K10U3Al2Bi10S30 (space group P-1); ML-r2SCAN+rVV10; predicted energy gap 0.69 eV
Zn6ClO12 (space group P4mm); ML-r²SCAN; predicted energy gap 0.00 eV
Na2(OH)Br (space group P21/m); ML-r²SCAN; predicted energy gap 4.31 eV
Sr2GeCuAl4 (space group Amm2); ML-r²SCAN; predicted energy gap 0.00 eV